Machine-learning estimates, not calculations

surrogate HSE06 gives Ti on Hf's site next to interstitial Fe in HfO2 (Pca21) a binding energy (Fermi level at the conduction band's bottom) of -0.05 eV. estimated HSE06 predicts that the Cu_i-N_i complex in 3C-SiC has a binding energy of the pair in charge state +1 of 0.86 eV.